Q: What does ML-r²SCAN give for Y2AgB8W3 (space group I4mm, #107)?
A: The bulk modulus −V(∂P/∂V) is 217 GPa.

Task: estimate the ML-r²SCAN result for NbNi6Al (space group P4/mmm).
Answer: bulk modulus −V(∂P/∂V) 218 GPa

Q: What does ML-r²SCAN give for ErAgRb2F6 (space group Fm-3m, #225)?
A: The bulk modulus −V(∂P/∂V) is 47 GPa.

Q: What does ML-r2SCAN+rVV10 give for Bi3CsSe5 (space group P213, #198)?
A: The bulk modulus −V(∂P/∂V) is 28 GPa.